Read every value below as a machine-learned estimate of what the stated method would give, not as a calculation or measurement. Some random noise has been added.

The work of separation (relaxed separated slabs minus the joined interface, per unit area, with the impurity on its preferred side) that ML-estimated r2SCAN assigns to the Sb(0001)/Mo-terminated SrMoO3(001) interface with H at a coverage of 1.29 ML (remark: not checked against measurements) is 0.1 J/m2.
For the (Mn_i + C_i) complex in cubic Sc2O3 (Ia-3, #206), the Eb (neutral defects, energy released on pairing) at the ML-estimated HSE06 level of theory is about 4.1 eV.
For a complex of substitutional As on the Zr site and substitutional C on the Zr site (As_Zr–C_Zr) in ordered Hf0.5Zr0.5O2 (Pc, an ordered alloy), the ML-estimated HSE06 association energy (neutral pair from neutral constituents, energy cost of separating the pair) is 0.6 eV.
In the case of an overlayer of Tl(0001) on TaSi2(10-11) with Mg at a coverage of 1.36 ML at the buried interface (remark: not checked against measurements), the work of separation from ML-estimated r2SCAN is 1.1 J/m2.
For a pair made of Ge-site Sr and a Ge-site vacancy (Sr_Ge–V_Ge) in α-quartz GeO2, the pair binding energy for neutral pair from neutral constituents (energy cost of separating the pair) at the ML-estimated HSE06 level of theory is about 3.24 eV.
With exchange and correlation described by ML-estimated r2SCAN, the interfacial segregation energy for an interface between Sr5Si3 and SiGe(100) containing Mg occupying one Si site (remark: an idealized interface) is -1.75 eV.
According to ML-estimated HSE06, the pair binding energy (neutral pair from neutral constituents, energy released on pairing) for Cd on Be's site next to Sb on Be's site in wurtzite BeO (P63mc) equals 1.1 eV.
As for Br on N's site next to P on Al's site in wurtzite AlN (P63mc), the binding energy (positive if they attract) (between neutral defects) with ML-estimated HSE06 comes out at 0.2 eV.
